{"formula": "hexagonal CrGe₃In", "sg": "P6₃/mmc, #194", "xc": "ML-DFT (r2SCAN)", "intraband plasma frequency [eV]": 2.8}
{"formula": "orthorhombic AlGe₅Hg₄", "sg": "Cmm2, #35", "xc": "ML-DFT (r2SCAN)", "intraband plasma frequency [eV]": 3.7}
{"formula": "orthorhombic Al₂Pt₆Sc", "sg": "Immm, #71", "xc": "ML-DFT (r2SCAN)", "intraband plasma frequency [eV]": 3.8}
{"formula": "Zr7Sc8TiSn16Pt16", "sg": "P-4m2", "xc": "ML-DFT (r2SCAN)", "intraband plasma frequency [eV]": 1.7}
{"formula": "hexagonal As₃GaIr₆K", "sg": "P6̄m2, #187", "xc": "ML-DFT (r2SCAN)", "intraband plasma frequency [eV]": 3.2}
{"formula": "hexagonal Hf₄Ni₄PdZn₂", "sg": "P6̄2m, #189", "xc": "ML-DFT (r2SCAN)", "intraband plasma frequency [eV]": 3.4}
{"formula": "Zr5Ru10C12O3", "sg": "P1", "xc": "ML-DFT (r2SCAN)", "intraband plasma frequency [eV]": 2.1}
{"formula": "Zn28Fe7Ni26Ag3", "sg": "P21/m", "xc": "ML-DFT (r2SCAN)", "intraband plasma frequency [eV]": 3.7}
{"formula": "Y2Ru4ScGe3", "sg": "P-4m2", "xc": "ML-DFT (r2SCAN)", "intraband plasma frequency [eV]": 3.1}
{"formula": "tetragonal CuGaTi₂", "sg": "P4/nmm, #129", "xc": "ML-DFT (r2SCAN)", "intraband plasma frequency [eV]": 3.7}
{"formula": "Sr9La6Ga18Ir4Pt27", "sg": "R-3m", "xc": "ML-DFT (r2SCAN)", "intraband plasma frequency [eV]": 2.6}
{"formula": "tetragonal BiTi₂Zn₉", "sg": "P4/mmm, #123", "xc": "ML-DFT (r2SCAN)", "intraband plasma frequency [eV]": 3.9}
{"formula": "tetragonal RhSi₄Tc₃Y₂", "sg": "P4̄m2, #115", "xc": "ML-DFT (r2SCAN)", "intraband plasma frequency [eV]": 3.5}
{"formula": "tetragonal Ge₃Si₂SnTe₆Y₁₂", "sg": "I4̄m2, #119", "xc": "ML-DFT (r2SCAN)", "intraband plasma frequency [eV]": 1.6}
{"formula": "trigonal Au₂CaSi₂Zn₃", "sg": "P3̄m1, #164", "xc": "ML-DFT (r2SCAN)", "intraband plasma frequency [eV]": 5.0}
{"formula": "Fe2Ga", "sg": "P63/mmc", "xc": "ML-DFT (r2SCAN)", "intraband plasma frequency [eV]": 5.8}